Neural-network predictions for real and hypothetical materials (not first-principles results):

[ML-r2SCAN+rVV10] non-crystalline 60SnO2-25HfO2-8SiO2-7WO3 (mol%) (remark: a learned potential made the glass): energy of formation ΔE_f = -2.34 eV atom⁻¹
[ML-HSE06 + spin-orbit coupling] junction between Ge0.875Si0.125 and Ge, coherently strained to (001)-oriented Si0.375Ge0.625 (remark: this method failed a lab check): CBO (Ge − Si0.125Ge0.875) = 0.00 eV
[ML-DFT-r2SCAN] CsCuH2F8 (C2/m): electron effective mass m* = 8.9 m₀
[ML-DFT-r2SCAN] ordered Sn0.5Ge0.5C (R3m, #160): estimated band-gap energy = 1.05 eV
[ML-DFT-r2SCAN] ordered ScTe0.75S0.25(010) surface (Cmmm, #65): surface formation energy = 0.39 J/m^2
[ML-r2SCAN+rVV10] non-crystalline Al0.68Mg0.32O0.536N0.536 (remark: a learned potential made the glass): ρ = 2.96 g/cm^3
[an ML model of the study of adsorption in HSE06 (starting from r2SCAN+rVV10's structures)] MgBe2Te3 (Cc), (010) surface: ΔE_ads(CO) at the HSE06 level = -0.68 eV
[ML-r2SCAN+rVV10 with HSE06 band edges] F-43m ZnSe(110) on P63/mmc TlInS2(0001): VBO (ZnSe − TlInS2) = -1.41 eV
[ML-DFT-PBEsol] Mg3TcN4(011) surface (P2/c, #13): surface formation energy = 1.22 J/m^2
[ML-DFT-r2SCAN] non-crystalline 43.9Li2O-56.1SiO2 (mol%) (remark: a learned potential made the glass): ε(0) = 6.62
[ML-r2SCAN+rVV10 with HSE06 band edges] Ni(111)/InTaO4(−111) stack: electron injection barrier = 2.11 eV
[ML-DFT-r2SCAN] Pd2HfSn (P4/mmm, #123): estimated band-gap energy = 0.00 eV
[ML-DFT-r2SCAN] LiIr2Ga(211) surface (Fm-3m, #225): workfunction = 4.19 eV
[ML-DFT-r2SCAN] LiLu2CuSe4 (P2/m, #10): ε(0) = 19.8
[ML-r2SCAN+rVV10 with HSE06 band edges] orthorhombic RuB2(001)/orthorhombic Ca3VN3(001) (remark: this method failed a lab check): electron injection barrier = 0.81 eV
[an ML model of a dielectric-dependent hybrid + spin-orbit coupling] junction between SrZrO3 and BaGeO3, coherently strained to (001)-oriented Ba0.5Ca0.5TiO3 (remark: this method failed a lab check): VBO (SrZrO3 − BaGeO3) = -0.53 eV
[ML-DFT-r2SCAN] Cu3Zn2Al8 (Cmmm, #65): intrinsic resistivity at 300 K = 8.0 μΩ·cm
[ML-r2SCAN with HSE06 band edges] RuO2–GaN(000-1) interface (remark: this method failed a lab check): electron injection barrier = 1.79 eV
[ML-DFT-r2SCAN] crystalline HfTi on amorphous ZrO2 with 4.5 O/nm² between them (remark: a learned potential made the glass): unrelaxed W_ad = 4.12 J/m^2
[ML-HSE06, on the structure from r2SCAN] Ti2GeWO9 (P1, #1): electronic contribution to the relative permittivity at the HSE06 level = 4.86
[ML-DFT-r2SCAN] Ba3In2P4 (Fm-3m): directionally averaged lattice thermal conductivity κ_l at 300 K for a monoisotopic composition (Peierls–Boltzmann equation, r2SCAN) = 1.51 W/m-K
[ML-DFT-r2SCAN] AlVFe29Ni18Ir3 (P-4m2, #115): G = 75 GPa
[ML-r2SCAN+rVV10] C15H18N2O (P1, #1): bulk modulus K = 12.0 GPa
[ML-DFT-r2SCAN] Ho3Pt2As9 (Immm, #71): enthalpy of formation = -0.81 eV atom⁻¹